{"compound": "hexagonal magnesium niobium nitride (MgNbN2)", "space_group": "P63/mmc, No. 194", "system": "neutral V_N defect, N-rich", "method": "ML-r²SCAN", "E_form [eV]": 2.72}
{"compound": "monolayer h-BN on Ti3C2Cl2", "method": "ML-r2SCAN+rVV10 with HSE06 band edges", "remark": "this method failed a lab check", "Ec − EF at the interface [eV]": 3.57}
{"compound": "triclinic C18H26AgN4O4", "space_group": "P-1, No. 2", "method": "ML-HSE06", "estimated energy band gap [eV]": 3.64}
{"compound": "In0.8125Ga0.1875As/AlAs0.4375Sb0.5625 heterojunction (substrate: GaSb(001))", "method": "ML-HSE06 + spin-orbit coupling", "remark": "this method failed a lab check", "valence-band offset (first layer minus the second layer) [eV]": 0.02}